Surrogate-model predictions

ML-estimated r2SCAN+rVV10 run on L12 Ni3Si(110) on a rhombohedral Pt3Te4(0001) substrate finished: work of separation = 2.3 J/m^2